Machine-learning estimates:

Calculations on substitutional hydrogen on the sulfur site (HS) in CuGaS₂ (copper gallium disulfide) (No. 122) (in the growth limit that most favours this defect) with ML-r²SCAN with HSE06 band edges (remark: further charges may be stable) yield a formation energy with Fermi level in mid gap of 1.77 eV.
With ML-r²SCAN and r²SCAN+rVV10, we obtain for InAsS₃ (No. 62) an electronic permittivity of 7.90.
Calculations on a NbGa₃/CdZnTe₂(110) Schottky junction with ML-r²SCAN with HSE06 band edges (remark: this method failed a lab check) yield an electron barrier of 0.62 eV.
With ML-r²SCAN+rVV10 with HSE06 band edges, we obtain for single-layer WSi₂N₄/IrO₂(110) (remark: this method failed a lab check) an electron barrier of 2.16 eV.
Calculations on manganese in hexagonal close-packed cobalt at 700 K with ML-r2SCAN yield a free energy of segregation to grain boundaries of -0.22 eV.
Calculations on amorphous germanium-silicon-selenium (23 at.% Ge, 8 at.% Si and 69 at.% Se) with an ML model of a learned potential yield a density of 3.65 g/cm³.
Calculations on Pa vacancy in InPa3N6 (Ia-3) with ML-HSE06 (remark: further charges may be stable) yield a transition level above valence band (+1/0) of 1.22 eV.
Calculations on the RbF(100) [Fm-3m]/SrS₂(112) [I4/mcm] heterojunction with ML-r²SCAN+rVV10 with HSE06 band edges yield a valence offset (film less substrate) of -5.16 eV.
With ML-r2SCAN, we obtain for a-Nb₂₀P₄.₆Ta₄O₇₁.₄ (remark: a learned potential made the glass) a static dielectric constant of 19.0.
With ML-r²SCAN+rVV10, we obtain for a-Ta₁₆Ti₁₀.₇Bi₄.₇O₆₈.₆ (remark: a learned potential made the glass) a Young's modulus of 91 GPa.
Calculations on Hf₃Al₃CuNiTe₂ (No. 166) with ML-r²SCAN+rVV10 yield a shear modulus of 43.1 GPa.
With ML-HSE06, we obtain for BaPdF₆ (barium hexafluoropalladate) (No. 148) an electronic permittivity of 2.76.
With ML-HSE06 + SOC, we obtain for the interface of Hg₀.₃₇₅Zn₀.₅Cd₀.₁₂₅Te with Cd₀.₂₅Mg₀.₇₅Se₀.₂₅Te₀.₇₅, coherently strained to (001)-oriented CdTe (remark: this method failed a lab check) a hole barrier from the first layer into the second of 0.78 eV.
With ML-r2SCAN, we obtain for amorphous indium-tin-silicon-selenium (28 at.% In, 19 at.% Sn, 11 at.% Si and 42 at.% Se) (remark: a learned potential made the glass) a static dielectric constant of 27.4.
With ML-r2SCAN, we obtain for the Nb₄GeTa₇(110) surface (No. 2) a surface energy of 2.42 J/m².
With ML-r2SCAN, we obtain for LaCu₂Ag (No. 166) a plasma frequency of 4.60 eV.
With ML-r2SCAN, we obtain for the Zr₂Cr₃Si₄(111) surface (No. 62) a surface energy of 2.01 J/m².
With ML-HSE06, we obtain for PaAl₈SbAs₄O₂₂ (No. 9) a predicted band gap of 3.53 eV.
Calculations on Y₂Ni₂O₅ (No. 84) with ML-r²SCAN+U yield a hole mass of 7.2 m_e.
With ML-r2SCAN, we obtain for FeCo₂P₂ (No. 139) a bulk modulus of 224 GPa.
Calculations on VRh on InGaAs2(110) with ML-r2SCAN yield an interface energy of 0.47 J/m².
With ML-r2SCAN, we obtain for V8MoTa2 (C2/m) a shear modulus of 48.8 GPa.
With ML-r²SCAN with HSE06 band edges, we obtain for a scandium antisite on the nitrogen site (ScN) in ScGe₃N₅ (No. 194) (in the growth limit that most favours this defect) (remark: further charges may be stable) a formation energy with Fermi level in mid gap of 4.29 eV.
Calculations on Nb₂PPdAuO₁₁ (No. 2) with ML-r2SCAN yield a mean electron mass of 1.50 electron masses.
With ML-r2SCAN, we obtain for Be3Nb2N4 (P-3m1) an energy of formation of -1.12 eV per atom.
With ML-r2SCAN, we obtain for Sr₃PtAg₃ (No. 12) an energy of formation of -0.43 eV per atom.
Calculations on the Al₂Si₄CN₆(10-2) surface (No. 14) (from the bulk band edges) with ML-HSE06 yield an ionization potential of 6.51 eV.
With ML-r²SCAN with HSE06 band edges, we obtain for Ti3Pt on InGaP2(001) (remark: this method failed a lab check) an electron barrier of 0.74 eV.
Calculations on the dilute limit of Sr doping in Nb (niobium metal) with ML-r2SCAN yield a heat of solution from its element of 3.37 eV.
Calculations on the Li₂AlHO₂(12-32) surface (No. 164) (from the bulk band edges) with ML-r2SCAN yield an ionization potential of 5.43 eV.
With ML-HSE06, we obtain for In on Sn's site in Ag2HgSnTe3S (Cm) (remark: further charges may be stable) a transition level above valence band (+1/0) of 0.01 eV.
With ML-r2SCAN, we obtain for RbAu3Se2 (P-3m1) an electronic permittivity of 6.32.